Estimated by a model fitted to DFT

- cubic ScSb (100) on monoclinic Ni3Sn4 (100): surrogate r2SCAN+rVV10 work of separation 1.87 J/m^2